monoclinic YAs15O24 (space group Pm), paired O-on-Y and Y-on-O antisites, charge: 0
functional: ML-r2SCAN+rVV10
energy to exchange two nearby atoms: 5.46 eV

La2MoO6 (space group C2/c), La and Mo on each other's sites, charge: 0
functional: ML-r²SCAN
energy to exchange two nearby atoms: 3.41 eV